Estimated by a model fitted to DFT

crystal; theory; remark; ideal work of separation [J/m²]
P42/ncm AuI(001) on Pnma ThSe2(100); ML-estimated r²SCAN+rVV10; -; 0.18
LaSb(100) [Fm-3m]/Nd(0001) [P6_3/mmc] stack; ML-estimated r²SCAN+rVV10; -; 1.44
P4/nmm CuMnAs(100) on Fd-3m LaRh2(100); ML-estimated r²SCAN+rVV10; -; 2.93
Sn(100) [I4_1/amd]/BaAg5(10-10) [P6/mmm] stack; ML-estimated r²SCAN+rVV10; -; 1.33
InSe(0001) [P6_3/mmc]/PbBr2(001) [Pnma] stack; ML-estimated r²SCAN+rVV10; -; 0.19
W5Si3(101) [I4/mcm]/ZnSiN2(010) [Pna2_1] stack; ML-estimated r²SCAN+rVV10; this method failed a lab check: work of separation; 2.92
Na(110)/baddeleyite-structured HfO2(−111) stack; ML-estimated r²SCAN+rVV10; this method failed a lab check: a work of adhesion's change between two substrates; 0.62
C2/c Ta6S(10-1) on I4/mcm CoSn2(101); ML-estimated r²SCAN+rVV10; -; 2.77
Co2FeAl(110) [Fm-3m]/Nb2AlC(0001) [P6_3/mmc] stack; ML-estimated r²SCAN+rVV10; -; 5.04
ScPd3(100) [Pm-3m]/Hf5Ge3(10-10) [P6_3/mcm] stack; ML-estimated r²SCAN+rVV10; -; 4.15
Sc5Ge3(10-10) [P6_3/mcm]/YSi(111) [Cmcm] stack; ML-estimated r²SCAN+rVV10; -; 2.41
MoN(10-10) [P6_3mc]/PbBi2S4(001) [Pnma] stack; ML-estimated r²SCAN+rVV10; this method failed a lab check: work of separation; 1.5
P-6m2 MoP(10-11) on P6/mmm NbB2(11-20); ML-estimated r²SCAN+rVV10; -; 3.59
Co(0001)/4H-structured SiC(11−20) stack; ML-estimated r²SCAN+rVV10; this method failed its lab check; 3.48
Pbcn W2C(010) on I-42d AgInSe2(110); ML-estimated r²SCAN+rVV10; this method failed a lab check: work of separation; 2.12
Ag2SO4(001) [Fddd]/ScAl3N4(010) [Cm] [wurtzite (11-20)] stack; ML-estimated r²SCAN+rVV10; -; 1.59